Calculated results with some random noise added

A N atom at an interstitial site beside Ta at a Hf site in monoclinic HfO2 (P21/c) was studied in approximate HSE06 (remark: Ta_Hf–N_i can rearrange into a lower defect; N_i can rearrange into a lower defect), where its association energy for Ta_Hf(+1) + N_i(+2) → Ta_Hf–N_i(+3) equals -0.56 eV.
The N_C-H_i pair in 3C-SiC (F-43m) was studied in approximate HSE06, where its complex binding energy with E_F at the valence band's top equals -0.66 eV.